Machine-learning estimates, not calculations

Calculations on cubic YRh2 (100) with a tetragonal CuAu (110) overlayer with ML-estimated r2SCAN+rVV10 yield a work of separation of 3.2 J/m2. Calculations on rhombohedral BaTiO3 (11-20) with a tetragonal MoSi2 (110) overlayer with ML-estimated r2SCAN+rVV10 (remark: this method failed a lab check: work of separation) yield a work of separation of 1.3 J/m2. With ML-estimated r2SCAN+rVV10, we obtain for cubic ZrMo2 (110) with a tetragonal V5Si3 (110) overlayer a work of separation of 4.8 J/m2. Calculations on cubic AlAs (111)B with a hexagonal TiB2 (0001) overlayer with ML-estimated r2SCAN+rVV10 (remark: this method failed a lab check: work of separation) yield a work of separation of 3.7 J/m2. Calculations on hexagonal Tc (0001) with a cubic Rh (111) overlayer with ML-estimated r2SCAN+rVV10 yield a work of separation of 6.2 J/m2. With ML-estimated r2SCAN+rVV10, we obtain for Fm-3m Cu(111) on Fm-3m KF(100) (remark: this method failed a lab check: work of separation) a work of separation of 0.3 J/m2. Calculations on Fm-3m Pt(110) on P21/c MoO2(10-1) with ML-estimated r2SCAN+rVV10 yield a work of separation of 2.1 J/m2. Calculations on Pm-3m LuPd(110) on Pmc21 ScAlN2(100) [wurtzite (11-20)] with ML-estimated r2SCAN+rVV10 (remark: this method failed a lab check: work of separation) yield a work of separation of 2 J/m2. Calculations on trigonal Si3N4 (10-10) with a cubic Ta (110) overlayer with ML-estimated r2SCAN+rVV10 (remark: this method failed a lab check: work of separation) yield a work of separation of 4 J/m2. Calculations on F-43m AlP(100) on Fm-3m BaSe(100) with ML-estimated r2SCAN+rVV10 yield a work of separation of 0.9 J/m2. With ML-estimated r2SCAN+rVV10, we obtain for rhombohedral CsICl2 (01-12) with an orthorhombic Bi2S3 (100) overlayer a work of separation of 0.2 J/m2. With ML-estimated r2SCAN+rVV10, we obtain for orthorhombic Ti9Se2 (010) with a cubic Ni (110) overlayer a work of separation of 3.6 J/m2. Calculations on orthorhombic CuSbS2 (001) with a monoclinic Ga2S3 (010) overlayer with ML-estimated r2SCAN+rVV10 yield a work of separation of 0.5 J/m2. With ML-estimated r2SCAN+rVV10, we obtain for tetragonal NdOCl (001) with a cubic Ni3Si (100) overlayer (remark: this method failed a lab check: work of separation) a work of separation of 0.8 J/m2. Calculations on orthorhombic LaGaO3 (100) with a trigonal Co2AlSi2 (01-11) overlayer with ML-estimated r2SCAN+rVV10 (remark: this method failed a lab check: work of separation) yield a work of separation of 1.4 J/m2. With ML-estimated r2SCAN+rVV10, we obtain for Fm-3m Yb(111) on Pnma Ca3AsN(100) (remark: this method failed a lab check: work of separation) a work of separation of 0.9 J/m2. With ML-estimated r2SCAN+rVV10, we obtain for hexagonal TiB2 (10-11) with a hexagonal Re (0001) overlayer a work of separation of 4.6 J/m2. Calculations on P42/mnm Ti2N(111) on R-3c Ti2O3(11-20) with ML-estimated r2SCAN+rVV10 yield a work of separation of 2.7 J/m2. With ML-estimated r2SCAN+rVV10, we obtain for tetragonal Hf2Si (001) with a cubic ScAl3 (100) overlayer a work of separation of 3.9 J/m2. With ML-estimated r2SCAN+rVV10, we obtain for tetragonal TeO2 (101) with a hexagonal K3As (0001) overlayer a work of separation of 0.8 J/m2. With ML-estimated r2SCAN+rVV10, we obtain for orthorhombic YCuS2 (100) with a cubic Pt (111) overlayer (remark: this method failed a lab check: work of separation) a work of separation of 1.9 J/m2. Calculations on cubic Mo3Ge (110) with a hexagonal Ti (0001) overlayer with ML-estimated r2SCAN+rVV10 yield a work of separation of 5.4 J/m2. Calculations on Pnma IrGe(001) on Fm-3m TbAs(100) with ML-estimated r2SCAN+rVV10 yield a work of separation of 1.7 J/m2. With ML-estimated r2SCAN+rVV10, we obtain for cubic AlSb (110) with a hexagonal AgCoO2 (10-10) overlayer a work of separation of 1.4 J/m2.